Approximate values from a learned model for real and hypothetical materials (not first-principles results)

When Sn4CrPt3Ba2 in P-4m2 is calculated with ML-r2SCAN, the width of hyperbolic range is 0.000 eV.

When Sr9Cu8Ir4Pt6 in C2/m is calculated with ML-r2SCAN, the width of hyperbolic range is 0.000 eV.

We ran ML-r2SCAN on Mo4Nb5Ge in P4/mmm and found that its width of hyperbolic range is 0.000 eV.

We ran ML-r2SCAN on W2NbTaLa in I-4m2 and found that its width of hyperbolic range is 0.000 eV.

We ran ML-r2SCAN on Pd8Ga4CrV2Mn in P31m and found that its width of hyperbolic range is 0.000 eV.

We ran ML-r2SCAN on Ti2NiGe2 in C2/m and found that its width of hyperbolic range is 0.000 eV.

We ran ML-r2SCAN on CuZn6Ga2 in Immm and found that its width of hyperbolic range is 0.000 eV.

When In3PtIrY3 in P-6 is calculated with ML-r2SCAN, the width of hyperbolic range is 0.000 eV.